Surrogate-model predictions

Task: estimate the estimated r2SCAN result for vacancy-mediated sulfur diffusion on the silicon sublattice in 4H-SiC (P6_3mc) (q=-1).
Answer: migration barrier 4.41 eV